Predictions of a model fitted to DFT for materials that may not exist.

ML-r2SCAN predicts that the Mn–Ni antisite pair in Mn₄Co₃Ni [I4/mmm] (charge: 0) has an energy required to interchange two atoms on nearby lattice sites of 0.34 eV.

ML-r2SCAN gives the Ta–C antisite pair in Ta₂W₂C₃ [I4/mmm] (charge: 0) an energy required to interchange two atoms on nearby lattice sites of 8.12 eV.